In place of calculations or measurements, all entries below give a machine-learned model's estimate of what the named method would yield. Some random noise has been added.

With the ML-estimated r2SCAN functional, the segregation energy (final minus initial energy as the dopant leaves the semiconductor interior for the best interface site) for Zn on a host lattice site at the Si(110) face beneath a layer of La (fcc) (remark: an idealized interface) works out to -1.7 eV.
The ML-estimated r2SCAN result for the best-site segregation energy of one Nb atom in an interstitial position in the interfacial region of Na/SiGe(001) (remark: an idealized interface) is -0.6 eV.
With exchange and correlation described by ML-estimated r2SCAN, the segregation energy per dopant atom for substitutional C on the Si site at an interface site in the amorphous Ba0.8La0.2O1.1/Si(001) stack (remark: an idealized interface; a learned potential made the glass) is -1.3 eV.
The ML-estimated r2SCAN prediction for the interface segregation energy of a single Ni interstitial at the NbPtSi/Ge(001) interface (remark: an idealized interface) is about -1.9 eV.
For the GdSi/SiGe(110) interface with a single Li interstitial (remark: an idealized interface), the ML-estimated r2SCAN energy of segregation (dopant at the optimal interface site minus dopant in the semiconductor) is -0.5 eV.
